Estimates, from a fitted model

For each compound: ML-estimated volume per atom [Å³ per atom]; ML-estimated Debye temperature θ_D [K]
Ag2H2C 12.36, 220
NbH6C2SeCl3O (P2_1/c) 14.99, 200
CaFe3Ge2HS9 19.95, 300
VNiO 10.09, 470
Ca2H6Ru 10.43, 510
CsLa2Cu3S5 22.4, 270
Y3FeI3 31.4, 180
Li2ZnSiO4 10.25, 600
Sr9Zn4Cu1.98Mg0.02O14 15.50, 380
GaSClO3 17.30, 250
Na2Cu2Br2O7F2 14.19, 290
Ce2Al9CoGe2 18.46, 390
Ge10H7ClN2O2 16.10, 260
Ta4Se2H11BIAu 13.31, 210
Ba2SiSe4 29.9, 190
GdCr2BiO6 11.69, 440